Surrogate-model predictions

Compound  Functional  Remark  Interface separation energy [J/m^2]
Co(110) (Fm3̄m)/FeSe₂(010) (Pnnm)  ML-estimated r2SCAN+rVV10  this method failed a lab check: work of separation  2.4
RuAl(100) (Pm3̄m)/Y₅Ge₃(101̄0) (P6₃/mcm)  ML-estimated r2SCAN+rVV10  -  4.4
Co₂FeAl(110) (Fm3̄m)/InP(110) (F4̄3m)  ML-estimated r2SCAN+rVV10  this method failed a lab check: work of separation  2.5
Er(101̄1) (P6₃/mmc)/PtCoO₂(112̄0) (R3̄m)  ML-estimated r2SCAN+rVV10  -  4.7
RbCaF₃(100) (Pm3̄m)/PtO₂(110) (Pnnm)  ML-estimated r2SCAN+rVV10  -  1.5
V₂B₃(010) (Cmcm)/HfGe₂(010) (Cmcm)  ML-estimated r2SCAN+rVV10  -  4
I4/mmm TiGa3(001) on R-3m MoB2(10-11)  ML-estimated r2SCAN+rVV10  -  4
NbRh₃(100) (Pm3̄m)/Mo₃Ga(110) (Pm3̄n)  ML-estimated r2SCAN+rVV10  -  5.1